Estimates for ideal, clean interfaces

Q: What does estimated r²SCAN+rVV10 give for the interface between Li(110) and YSi(111) (remark: this method has passed no lab check, and failed one on pairs that react)?
A: The interfacial work of separation is 1.37 J/m².

Task: estimate the estimated r²SCAN+rVV10 result for Fm-3m Pb(111) with a Cmcm CaAg(111) overlayer.
Answer: interfacial work of separation 1.22 J/m²

Task: estimate the estimated r²SCAN+rVV10 result for R-3c LaCuO3(10-14) on Pna21 CdP2(100) (remark: this method failed a lab check: work of separation).
Answer: interfacial work of separation 1.65 J/m²

Task: estimate the estimated r²SCAN+rVV10 result for the interface between CuZn(110) and BiOCl(001) (remark: this method failed a lab check: a work of adhesion's change between two substrates).
Answer: interfacial work of separation 0.3 J/m²

Q: What does estimated r²SCAN+rVV10 give for P-3m1 Sm2O2S(01-11) with an I4/mmm Sr3Ti2O7(001) overlayer?
A: The interfacial work of separation is 0.97 J/m².

Q: What does estimated r²SCAN+rVV10 give for Pm-3m LaCd(100) on P63/mmc Re(10-10)?
A: The interfacial work of separation is 3.2 J/m².

Q: What does estimated r²SCAN+rVV10 give for Pm-3m ScRh3(110) on F-43m GaAs(110) (remark: this method failed a lab check: work of separation)?
A: The interfacial work of separation is 3.09 J/m².

Q: What does estimated r²SCAN+rVV10 give for P-31c Ti6O(0001) with a P4/mmm CoPt(001) overlayer?
A: The interfacial work of separation is 6 J/m².

Task: estimate the estimated r²SCAN+rVV10 result for Fm-3m SrS(100) with an Immm Na2PtO2(001) overlayer.
Answer: interfacial work of separation 0.4 J/m²

Q: What does estimated r²SCAN+rVV10 give for P4/mcc TaTe4(100) with a P21/m Ta2Se3(10-1) overlayer?
A: The interfacial work of separation is 0.33 J/m².

Q: What does estimated r²SCAN+rVV10 give for Pnma GeS(100) with a Fd-3m LiGa(111) overlayer (remark: this method failed a lab check: work of separation)?
A: The interfacial work of separation is 0.75 J/m².

Task: estimate the estimated r²SCAN+rVV10 result for R3c LiTaO3(11-20) with an I4/mcm CoSn2(101) overlayer (remark: this method failed a lab check: work of separation).
Answer: interfacial work of separation 0.64 J/m²

Q: What does estimated r²SCAN+rVV10 give for Ima2 Ba2In2O5(100) on F-43m LiZnP(110)?
A: The interfacial work of separation is 1.85 J/m².

Task: estimate the estimated r²SCAN+rVV10 result for P63mc CuI(10-10) with a R3m InSe(0001) overlayer.
Answer: interfacial work of separation 0.29 J/m²

Q: What does estimated r²SCAN+rVV10 give for P63/mcm Y5Ge3(10-10) on P4/mbm Ta3B2(110)?
A: The interfacial work of separation is 4.03 J/m².

Task: estimate the estimated r²SCAN+rVV10 result for P-3m1 MgI2(0001) on P42/mnm CoF2(101).
Answer: interfacial work of separation 0.27 J/m²